Estimates for ideal, clean interfaces

| Formula | Functional | Remark | Result |
|---|---|---|---|
| Pt3Sn(111) on a Ta2C(0001) (anti-CdI2 type) substrate | ML-estimated r²SCAN+rVV10 | this method has passed no lab check, and failed one on pairs that react | separation work 4.9 J/m² |
| P63/mmc Cd(10-10) on P42/mnm CoF2(101) | ML-estimated r²SCAN+rVV10 | this method failed a lab check: work of separation | ideal work of separation (W_sep) 0.7 J/m² |
| Pnma Ni2Si(001) on P4/nmm CaHBr(001) | ML-estimated r²SCAN+rVV10 | this method failed a lab check: work of separation | ideal work of separation (W_sep) 0.4 J/m² |
| Cu6Sn5(100)/Ni2Si(001) | ML-estimated r²SCAN+rVV10 | - | ideal work of separation (W_sep) 2.7 J/m² |